# Values estimated by a neural network (not calculations)

With ML-r2SCAN+rVV10 with HSE06 band edges, we obtain for the Sn vacancy (VSn) in Ag₁₀Hg₃Mg₂Se₂₀Sn₅ (space group R-3, No. 148) (remark: further charges may be stable) a charge-state transition level (0/+1) referenced to the VBM of 0.37 eV.
With ML-r2SCAN with HSE06 band edges, we obtain for Ni on a Si (100) substrate (remark: this method failed a lab check) an electron injection barrier of 0.54 eV.
With ML-r2SCAN+rVV10 with HSE06 band edges, we obtain for 1L-α-In₂Se₃ (tetrahedral In down) contacted by Ga (010) (remark: this method failed a lab check) an electron injection barrier of 0.32 eV.
Calculations on Se₅Tb₂Zr (space group Pnma, No. 62) (temperature: 300 K) with ML-r2SCAN+rVV10 yield a κ_L (isotopically pure) of 2.22 W/m·K.